Predictions of a model fitted to DFT for known or invented materials (not first-principles results).

Task: estimate the ML-r2SCAN+rVV10 with HSE06 band edges result for a LaCu2(10-10) (P6/mmm)/Ba2Bi2O5(10-1) (P2_1/c) Schottky contact (remark: this method failed a lab check).
Answer: electron barrier 0.11 eV

Q: What does ML-r2SCAN+rVV10 with HSE06 band edges give for a Nb2Se(001) (C2/m)/ZrGeTe4(010) (Cmc2_1) Schottky contact (remark: this method failed a lab check)?
A: The electron barrier is 0.35 eV.